Surrogate-model predictions

1. diamond cubic Si (Fd-3m), interstitial Co next to interstitial N: estimated HSE06 binding energy in the neutral charge state 1.79 eV
2. baddeleyite (ZrO2), Cl on O's site next to W on Zr's site: ML-predicted HSE06 (remark: shallow levels aren't counted) -1/-2 level below the conduction band minimum 0.21 eV
3. 3C-SiC (F-43m), Na_C-Sb_Si complex: ML-predicted HSE06 binding energy of the +2 complex 0.33 eV
4. monoclinic HfO2, Ni on the Hf site paired with a vacant O site: ML-estimated HSE06 (remark: shallow levels aren't counted) energy of the +1/0 transition above the valence band top 1.16 eV
5. NiSi2, S_Ni–V_Ni pair, fluorite-type: surrogate r2SCAN migration energy 2.65 eV
6. ZnTe (F-43m), vacancy-assisted Be on Zn sites (with V_Zn), q = -2, zinc-blende: ML-estimated HSE06 migration enthalpy 1.51 eV
7. InP (F-43m), Ge interstitial in the 0 charge state, zinc-blende: ML-estimated r2SCAN migration barrier 0.81 eV
8. θ-Al2O3 (C2/m), Mg on Al's site next to S on O's site: estimated HSE06 binding energy (positive if they attract) (between neutral defects) 1.63 eV
9. ZnO (P63mc), Co migration by the interstitial mechanism, wurtzite, charge +3: estimated HSE06 migration barrier 1.25 eV
10. WS2 (P63/mmc), Be interstitial with charge +2, bulk 2H: ML-estimated HSE06 migration barrier 0.63 eV
11. bixbyite Sc2O3, complex of a single As atom replacing O and Li at a site normally held by Sc at nearest-neighbour separation: ML-estimated HSE06 (remark: shallow levels aren't counted) E(+3/+1) − E_VBM 2.01 eV
12. ZnSe, vacancy-assisted Fe on Zn sites (with V_Zn) in charge state +1, zinc-blende: surrogate HSE06 migration barrier 1.69 eV
13. C, interstitially diffusing Cl with charge 0, diamond-cubic: surrogate r2SCAN long-range migration barrier 3.75 eV
14. bixbyite In2O3, complex of Si substituting for In and interstitial Cr: ML-HSE06 binding energy (positive if they attract) (between neutral defects) 0.84 eV
15. alpha-quartz SiO2 (P3221), vacant Si site as a nearest neighbour of the C-on-O substitution: ML-estimated HSE06 charge-conserving binding energy for C_O(0) + v_Si(-1) → C_O–v_Si(-1) 6.52 eV
16. hexagonal La2O3 (P-3m1), vacancy on the O sublattice directly beside a single Cd atom replacing La: ML-HSE06 fixed-charge binding energy for Cd_La(-1) + v_O(+2) → Cd_La–v_O(+1) 0.84 eV
17. monoclinic Ga2O3, La_Ga substitutional defect directly beside substitutional N on the O site: surrogate HSE06 binding energy (attraction positive) for La_Ga(0) + N_O(0) → La_Ga–N_O(0) -0.35 eV
18. In0.5Ga0.5As, with In and Ga in alternate (001) planes (the real alloy is mostly random), F on As's site next to Sn on In's site: surrogate HSE06 binding energy (Fermi level at mid-gap) 0.12 eV
19. wurtzite AlN, Be on the Al sublattice as a nearest neighbour of Fe on the Al sublattice: ML-estimated HSE06 reaction energy gain for Be_Al(0) + Fe_Al(0) → Be_Al–Fe_Al(0) 0.29 eV
20. hafnon, HfSiO4, La on Hf's site next to Mg on Hf's site: surrogate HSE06 pair binding energy for a Fermi level at mid-gap -0.52 eV
21. bulk 2H-WSe2, Lu_W-V_W complex: surrogate HSE06 (remark: shallow levels aren't counted) transition level for +1/0 relative to the VBM 0.24 eV
22. HfZrO4 (Pc), first-neighbour pair formed by the Ge-on-Zr substitution and a single Co interstitial, an ordered alloy: estimated HSE06 (remark: shallow levels aren't counted) ε(+4/+3) measured down from the conduction band edge 4.76 eV
23. cubic BAs, Na atom occupying a B site next to a V_B vacancy: ML-estimated HSE06 complex binding energy, Na_B(-1) + v_B(0) → Na_B–v_B(-1) 1.79 eV
24. Y2O3 (Ia-3), Mn migration by the vacancy mechanism, bixbyite, on Y's site, paired with a vacancy of Y, charge -3: surrogate HSE06 migration barrier 2.37 eV
25. zircon-type ZrSiO4, Y at a site normally held by Zr with Br substituting for O as its nearest neighbour: ML-HSE06 binding energy (positive if they attract) (Br_O(+1) + Y_Zr(-1) → Br_O–Y_Zr(0)) 0.54 eV
26. rutile TiO2, diffusing F interstitials in charge state -1: estimated r2SCAN migration barrier 0.65 eV
27. bulk hexagonal BN, nearest-neighbour pair of the Li interstitial and Lu at a site normally held by B: surrogate HSE06 fixed-charge binding energy for Lu_B(0) + Li_i(0) → Lu_B–Li_i(0) 2.12 eV
28. garnet Y3Al5O12, C_O–V_O complex with charge 0: ML-predicted r2SCAN energy barrier for diffusion (excluding formation) 1.9 eV
29. litharge-type SnO, B-on-Sn substitution in the first coordination shell of the Ge-on-Sn substitution: ML-predicted HSE06 reaction energy gain for B_Sn(0) + Ge_Sn(0) → B_Sn–Ge_Sn(0) 0.05 eV
30. Si2N2O (Cmc21), Cr interstitial with charge 0, orthorhombic: surrogate HSE06 energy barrier for diffusion (excluding formation) 0.53 eV
31. zinc-blende AlAs (F-43m), nearest-neighbour pair of the In_Al substitutional defect and the Co_i defect: surrogate HSE06 binding energy (positive if they attract) (In_Al(0) + Co_i(0) → In_Al–Co_i(0)) 0.05 eV
32. MgO (Fm-3m), Ge interstitial with charge +4, rock-salt: surrogate r2SCAN migration enthalpy 2.54 eV